Surrogate-model predictions

Im-3m Cr(100) on F-43m InP(100) / ML-r²SCAN+rVV10 (remark: this method failed a lab check: work of separation) / work of separation: 2.59 J/m^2
Zr<sub>3</sub>Te(100) deposited on BeTe(100) / ML-r²SCAN+rVV10 (remark: this method failed a lab check: work of separation) / work of separation: 2 J/m^2
BaHCl(001) deposited on Ba<sub>3</sub>In<sub>2</sub>O<sub>6</sub>(001) / ML-r²SCAN+rVV10 / work of separation: 0.58 J/m^2
Pm-3m LaSn3(111) on I41/amd Sn(110) / ML-r²SCAN+rVV10 / work of separation: 1.21 J/m^2
HfGe<sub>2</sub>(010) deposited on SrNbO<sub>3</sub>(101) / ML-r²SCAN+rVV10 / work of separation: 2.1 J/m^2
InTaO<sub>4</sub>(010) deposited on t-ZrO<sub>2</sub>(100) / ML-r²SCAN+rVV10 / work of separation: 1.69 J/m^2
Mo<sub>3</sub>Ga(110) deposited on GaGeTe(0001) / ML-r²SCAN+rVV10 (remark: this method failed a lab check: work of separation) / work of separation: 1.59 J/m^2
I4/mmm WSi2(001) on I4/m Ti5Se4(110) / ML-r²SCAN+rVV10 / work of separation: 1.59 J/m^2
film of tetragonal K2PtCl4(100) on cubic SrF2(111) / ML-r²SCAN+rVV10 / work of separation: 0.23 J/m^2
Lu(0001) deposited on hexagonal MoTe<sub>2</sub>(0001) / ML-r²SCAN+rVV10 (remark: this method failed a lab check: work of separation) / work of separation: 1.95 J/m^2
Au(111) deposited on Zr(10-11) / ML-r²SCAN+rVV10 / work of separation: 3.74 J/m^2
ilmenite-structured ZnTiO<sub>3</sub>(0001) covered by Cd(0001) / ML-r²SCAN+rVV10 (remark: this method failed a lab check: a work of adhesion's change between two substrates) / work of separation: 0.8 J/m^2
P63/mmc La(0001) on Cmcm CaAg(001) / ML-r²SCAN+rVV10 / work of separation: 1.51 J/m^2
CuAl(10-1) deposited on Ta(111) / ML-r²SCAN+rVV10 / work of separation: 4.32 J/m^2
P4/mmm MnIr(110) on P63/mmc NiSb(10-11) / ML-r²SCAN+rVV10 / work of separation: 3.5 J/m^2
Ta(100) deposited on MgMoO<sub>4</sub>(110) / ML-r²SCAN+rVV10 (remark: this method failed a lab check: work of separation) / work of separation: 2.35 J/m^2
NdRhO<sub>3</sub>(100) deposited on BeSe(100) / ML-r²SCAN+rVV10 / work of separation: 2 J/m^2
P-6m2 MoP(0001) on Fd-3m Si(111) / ML-r²SCAN+rVV10 (remark: this method failed a lab check: work of separation) / work of separation: 4.31 J/m^2
Sm(0001) deposited on t-ZrO<sub>2</sub>(001) / ML-r²SCAN+rVV10 (remark: this method failed a lab check: work of separation) / work of separation: 1.92 J/m^2
Tl(10-10) deposited on SiO<sub>2</sub>(110) (I-42d) / ML-r²SCAN+rVV10 (remark: this method failed a lab check: work of separation) / work of separation: 1.08 J/m^2
LiPd(0001) deposited on cubic GeTe(111) / ML-r²SCAN+rVV10 (remark: this method failed a lab check: work of separation) / work of separation: 1.44 J/m^2
Na(110) deposited on ZrOS(110) / ML-r²SCAN+rVV10 (remark: this method failed a lab check: work of separation) / work of separation: 1.03 J/m^2
hexagonal CdSe(11-20) deposited on triclinic HfZrO<sub>4</sub>(001) [baddeleyite (001)] / ML-r²SCAN+rVV10 / work of separation: 0.83 J/m^2
CoAl(100) deposited on Co<sub>2</sub>AlSi<sub>2</sub>(01-11) / ML-r²SCAN+rVV10 / work of separation: 5.91 J/m^2